| Compound | Symmetry | Functional | 44 component of the elastic stiffness tensor in Voigt notation [GPa] |
|---|---|---|---|
| Ba2TiSi4Ga3 | P-31c, #163 | ML-DFT-r2SCAN | 45 |